Properties predicted by machine learning for possibly hypothetical materials (not simulated directly).

TiAl(101) bonded to TaSi2(10−11)
functional: ML-r2SCAN+rVV10
remark: this method failed a lab check
work of separation: 3.44 J m-2

Au(001) bonded to GaPO4(01−12)
functional: ML-r2SCAN+rVV10
remark: this method failed a lab check
work of separation: 0.59 J m-2